Machine-learning estimates, not calculations

Task: estimate the estimated r2SCAN result for interstitial He [0] in AlAs (zinc-blende).
Answer: hopping barrier for long-range diffusion 0.88 eV

Task: estimate the ML-r2SCAN result for Mn_C bound to a nearest-neighbour C vacancy in charge state -1 in diamond.
Answer: kinetic barrier to long-range diffusion 7.43 eV

Q: What does ML-predicted r2SCAN give for vanadium diffusing interstitially in rutile SnO2 (q = +2)?
A: The migration barrier is 0.92 eV.

Q: What does ML-estimated r2SCAN give for Pd migration by the interstitial mechanism in HfO2 (P21/c) (monoclinic, charge 0)?
A: The migration barrier is 2.32 eV.

Task: estimate the estimated r2SCAN result for vacancy-mediated cadmium diffusion in GaP (F-43m) (zinc-blende, on Ga's site, paired with a vacancy of Ga, charge -4).
Answer: migration barrier 2.12 eV

Task: estimate the estimated r2SCAN result for As hopping via vacancies in Ga2O3 (C2/m) (β-phase, on O's site, paired with a vacancy of O, charge +1).
Answer: migration barrier 2.52 eV

Task: estimate the estimated r2SCAN result for the -1 state of vacancy-assisted Br on As sites (with V_As) in GaAs (zinc-blende).
Answer: rate-limiting migration barrier 2.75 eV

Q: What does ML-r2SCAN give for Co migration by the interstitial mechanism in LiTaO3 (R3c) (rhombohedral, charge +1)?
A: The rate-limiting migration barrier is 1.37 eV.